ML-r2SCAN+U predicts that triclinic CaLa₉Cr₅Fe₅S₃₀ in P1 has an energy distance to the next-lowest conduction band with the same spin orientation of 0.0 eV.
ML-r2SCAN+rVV10 gives triclinic C₂₀H₁₄CuN₁₀O₁₄Te₄ in P1̄ an energy distance to the next-lowest conduction band with the same spin orientation of 0.2 eV.
ML-r2SCAN+rVV10 gives Ce2NCl3 in C2/m an energy distance to the next-lowest conduction band with the same spin orientation of 0.0 eV.
ML-r2SCAN+U predicts that triclinic CaLa₉Cr₅Zr₅O₃₀ in P1 has an energy distance to the next-lowest conduction band with the same spin orientation of 0.1 eV.
ML-r2SCAN+U predicts that monoclinic FeCr(VO₄)₂ in C2 has an energy distance to the next-lowest conduction band with the same spin orientation of 0.0 eV.
ML-r2SCAN+U gives HfZrNi4O8 in C2 an energy distance to the next-lowest conduction band with the same spin orientation of 0.1 eV.
ML-r2SCAN predicts that orthorhombic Gd₃AlO₆ in Cmc2₁ has an energy distance to the next-lowest conduction band with the same spin orientation of 0.0 eV.
ML-r2SCAN+U gives monoclinic Ni₂Co(PO₄)₂ in P2₁/c an energy distance to the next-lowest conduction band with the same spin orientation of 0.0 eV.
ML-r2SCAN+U gives tetragonal Rb₂USeCl₅ in I4mm an energy distance to the next-lowest conduction band with the same spin orientation of 0.0 eV.
ML-r2SCAN+rVV10 gives monoclinic Cs₃Ba₂NpS₆ in C2/m an energy distance to the next-lowest conduction band with the same spin orientation of 0.0 eV.
ML-r2SCAN+U gives monoclinic Li₁₄U₂InWO₁₆ in P2₁/c an energy distance to the next-lowest conduction band with the same spin orientation of 0.0 eV.
ML-r2SCAN+U predicts that monoclinic SrAc₃Cu₂Cr₂O₁₂ in C2 has an energy distance to the next-lowest conduction band with the same spin orientation of 0.3 eV.
ML-r2SCAN+U predicts that rhombohedral MgMoF₆ in R3̄ has an energy distance to the next-lowest conduction band with the same spin orientation of 2.6 eV.
ML-r2SCAN+U gives monoclinic CaMo₃O(PO₄)₃ in P2₁/m an energy distance to the next-lowest conduction band with the same spin orientation of 0.1 eV.
ML-r2SCAN predicts that Ba2BiOsO6 in C2/m has an energy distance to the next-lowest conduction band with the same spin orientation of 0.2 eV.
ML-r2SCAN+U predicts that monoclinic Sr₆Co₃FeO₁₂ in C2 has an energy distance to the next-lowest conduction band with the same spin orientation of 0.0 eV.
ML-r2SCAN+U+rVV10 predicts that Os2O2Te3Se4Cl8 in Cc has an energy distance to the next-lowest conduction band with the same spin orientation of 0.0 eV.
ML-r2SCAN gives AlMoF6 in P-1 an energy distance to the next-lowest conduction band with the same spin orientation of 0.1 eV.
ML-r2SCAN+U gives monoclinic NaCaCrF₆ in C2/c an energy distance to the next-lowest conduction band with the same spin orientation of 0.0 eV.
ML-r2SCAN+U+rVV10 gives triclinic La₂Sm₃Mn₅O₂₅ in P1̄ an energy distance to the next-lowest conduction band with the same spin orientation of 0.0 eV.
ML-r2SCAN+U gives BaFe2(SO3)4 in P-1 an energy distance to the next-lowest conduction band with the same spin orientation of 0.0 eV.
ML-r2SCAN+U gives monoclinic SrCoNpO₅ in C2/c an energy distance to the next-lowest conduction band with the same spin orientation of 0.1 eV.
ML-r2SCAN+rVV10 predicts that monoclinic B₁₀H₆Br₄Cl₂CuS₂ in C2/c has an energy distance to the next-lowest conduction band with the same spin orientation of 0.0 eV.
ML-r2SCAN gives monoclinic Na₂Tl₃CeO₆ in C2/m an energy distance to the next-lowest conduction band with the same spin orientation of 0.4 eV.
ML-r2SCAN predicts that triclinic Sc₆CrGe₂O₁₄ in P1 has an energy distance to the next-lowest conduction band with the same spin orientation of 0.2 eV.
ML-r2SCAN+U+rVV10 gives elpasolite Cs₂NaCeBr₆ an energy distance to the next-lowest conduction band with the same spin orientation of 0.0 eV.
ML-r2SCAN+U+rVV10 gives tetragonal Tl₂FeBr₄ in I4̄2m an energy distance to the next-lowest conduction band with the same spin orientation of 0.1 eV.
ML-r2SCAN+U gives Sc7V9O24 in P1 an energy distance to the next-lowest conduction band with the same spin orientation of 0.0 eV.
ML-r2SCAN+U gives rhombohedral Li₂MnWO₆ in R3 an energy distance to the next-lowest conduction band with the same spin orientation of 0.3 eV.
ML-r2SCAN+rVV10 predicts that Na3NpCl6 in R-3 has an energy distance to the next-lowest conduction band with the same spin orientation of 0.0 eV.
ML-r2SCAN+U gives GaVO4 in P2/c an energy distance to the next-lowest conduction band with the same spin orientation of 0.1 eV.
ML-r2SCAN+U predicts that trigonal K₂MoF₆ in P3̄m1 has an energy distance to the next-lowest conduction band with the same spin orientation of 2.3 eV.